Learned estimates of DFT results for real and hypothetical materials:

crystal  space group  method  g(E_F) [per eV per atom]
Sn6InIr4  I-42m  ML-DFT-r2SCAN  0.276
Zn4Rh2Al3  C2/m  ML-DFT-r2SCAN  0.249
CuPdCaSi2  Immm  ML-DFT-r2SCAN  0.393
Pr4Au3AlZr2  P-4m2  ML-DFT-r2SCAN  0.85